Values estimated by a neural network for possibly hypothetical materials

monoclinic MgSc6Ga8Ru3 (P2_1/m)
functional: ML-DFT (r2SCAN)
shear modulus: 52 GPa

monoclinic Ba2LaYPd4 (Pm)
functional: ML-DFT (r2SCAN)
shear modulus: 16.8 GPa

LiLa2CuO2Te2 (P-4m2)
functional: ML-DFT (r2SCAN)
shear modulus: 34.4 GPa

orthorhombic AcFeC2 (Pmmm)
functional: ML-DFT (PBEsol)
shear modulus: 74 GPa

tetragonal TiMg4Ag3In2 (P4/mmm)
functional: ML-DFT (r2SCAN)
shear modulus: 27.6 GPa

orthorhombic BiYGe2 (Pmc2_1)
functional: ML-DFT (r2SCAN)
shear modulus: 35.0 GPa

Zr6Co16Si7 G phase
functional: ML-DFT (r2SCAN)
shear modulus: 120 GPa

rhombohedral Mn4RhSe8 (R3m)
functional: ML-DFT (r2SCAN)
shear modulus: 22.7 GPa

rhombohedral YHf2TlMo2 (R-3m)
functional: ML-DFT (r2SCAN)
shear modulus: 50 GPa

monoclinic Ca13Ag6IrN4 (C2/m)
functional: ML-DFT (r2SCAN)
shear modulus: 21.9 GPa

rhombohedral La6PO12 (R-3)
functional: ML-DFT (r2SCAN)
shear modulus: 44.1 GPa

tetragonal Fe13Ag3 (P4/mmm)
functional: ML-DFT (r2SCAN)
shear modulus: 50 GPa

MgCu3Se4 (R-3m)
functional: ML-DFT (r2SCAN)
shear modulus: 23.8 GPa

tetragonal Hf4CoBi2 (I4/mcm)
functional: ML-DFT (r2SCAN)
shear modulus: 53 GPa

tetragonal Mn2Au2Ge (P4/mbm)
functional: ML-DFT (r2SCAN)
shear modulus: 27.2 GPa

La4Bi2AsS (P2/m)
functional: ML-r2SCAN+rVV10
shear modulus: 36.9 GPa

orthorhombic LaGaO (Cmcm)
functional: ML-DFT (r2SCAN)
shear modulus: 36.6 GPa

tetragonal Ba6CaNi2W3O18 (I4/m)
functional: ML-DFT (r2SCAN)
shear modulus: 67 GPa

hexagonal Zr2Ni2Al (P6_3/m)
functional: ML-DFT (r2SCAN)
shear modulus: 52 GPa

cubic Nd6Cs13Zn4 (Im-3m)
functional: ML-DFT (r2SCAN)
shear modulus: 5.2 GPa

monoclinic TiAmFeCrO6 (Pc)
functional: ML-r2SCAN+U
shear modulus: 86 GPa

BC35N2 (Cm)
functional: ML-DFT (r2SCAN)
shear modulus: 126 GPa

S2MnRh9 (P4122)
functional: ML-DFT (r2SCAN)
shear modulus: 103 GPa

orthorhombic Hf2Rh5Ge (Pbam)
functional: ML-DFT (r2SCAN)
shear modulus: 99 GPa